Estimated by a model fitted to DFT

formula	symmetry	case	functional	result
2H-tungsten disulfide	P6_3/mmc	Ga-Si pair (GaW–SiW)	surrogate hybrid DFT (HSE06)	pair binding energy for (Ga_W-Si_W)[3-] from Ga_W[2-] + Si_W[-] (isolated defects minus complex) -0.36 eV
zinc blende ZnSe	F-43m	Ge-S pair (GeZn–SSe)	estimated hybrid DFT (HSE06)	pair binding energy for EF at the VBM (isolated defects minus complex) 0.08 eV
hexagonal germania	-	I-vacancy pair (IO–VGe)	ML-hybrid DFT (HSE06)	pair binding energy for (I_O-V_Ge)[2+] from I_O[2+] + V_Ge[0] (isolated defects minus complex) 6.61 eV
zinc blende boron nitride	-	Ag-C pair (AgB–CN)	ML-estimated hybrid DFT (HSE06)	pair binding energy for EF at midgap (isolated defects minus complex) -0.59 eV
disilicon dinitride oxide	Cmc2_1	C-Li pair (CO–LiSi)	estimated hybrid DFT (HSE06)	pair binding energy for (C_O-Li_Si)[4-] from C_O[-] + Li_Si[3-] (isolated defects minus complex) -2.3 eV
zinc-blende GaAs	F-43m	Ag on Ga's site next to Be on Ga's site	ML-estimated hybrid DFT (HSE06)	pair binding energy for (Ag_Ga-Be_Ga)[-] from Ag_Ga[0] + Be_Ga[-] (isolated defects minus complex) 0.06 eV
hexagonal lanthana	-	As-Si pair (AsLa–SiLa)	ML-predicted hybrid DFT (HSE06)	pair binding energy for (As_La-Si_La)[+] from As_La[0] + Si_La[+] (isolated defects minus complex) 0.56 eV
monoclinic hafnia	-	Al-Be pair (AlHf–BeHf)	ML-hybrid DFT (HSE06)	pair binding energy for neutral defects (isolated defects minus complex) 1.5 eV
MgO	Fm-3m	I on O's site next to interstitial Be	ML-hybrid DFT (HSE06)	pair binding energy for (I_O-Be_i)[3+] from I_O[+] + Be_i[2+] (isolated defects minus complex) -0.57 eV
4H-silicon carbide	-	B-Se pair (BSi–SeSi)	surrogate hybrid DFT (HSE06)	pair binding energy for EF at the VBM (isolated defects minus complex) 0.77 eV
m-zirconium dioxide	-	B-C pair (BZr–CZr)	estimated hybrid DFT (HSE06)	pair binding energy for neutral defects (isolated defects minus complex) 1.21 eV
zinc blende SiGe	-	Be-H pair (Be_Si–H_i), chemically ordered alloy	estimated hybrid DFT (HSE06)	pair binding energy for EF at the VBM (isolated defects minus complex) 1.24 eV
β-Ga2O3	C2/m	C on O's site next to Mo on Ga's site	ML-estimated hybrid DFT (HSE06)	pair binding energy for neutral defects (isolated defects minus complex) 0.9 eV
2H-tungsten diselenide	P6_3/mmc	F-Ta pair (FSe–TaW)	estimated hybrid DFT (HSE06)	pair binding energy for (F_Se-Ta_W)[-] from F_Se[0] + Ta_W[-] (isolated defects minus complex) 0.47 eV
anatase titanium dioxide	-	Hf-Mg pair (HfTi–MgTi)	ML-hybrid DFT (HSE06)	pair binding energy for (Hf_Ti-Mg_Ti)[0] from Hf_Ti[0] + Mg_Ti[0] (isolated defects minus complex) 0.06 eV
wurtzite beryllium oxide	-	C-H pair (C_Be–H_i)	ML-estimated hybrid DFT (HSE06)	pair binding energy for EF at midgap (isolated defects minus complex) 3.32 eV